Learned estimates of DFT results for possibly hypothetical materials

Task: estimate the ML-r²SCAN+rVV10 result for Co3O4(100) grown on Ge(110), fit 2 (remark: this method failed a lab check).
Answer: work of separation per unit area 2.27 J/m2

Task: estimate the ML-r²SCAN+rVV10 result for the FrAl(NH2)4(100) surface (P4/n, tetragonal) (from the bulk band edges).
Answer: ionization energy 4.08 eV